ZrRu (110)/CuGaS2 (110) stack by ML-r²SCAN+rVV10 with HSE06 band edges (remark: this method failed a lab check) -> barrier height ΦBn 0.64 eV
P63/mcm Zr5Si3(10-10) on Ia-3 La2O3(110) by ML-r²SCAN+rVV10 with HSE06 band edges (remark: this method failed a lab check) -> barrier height ΦBn 0.71 eV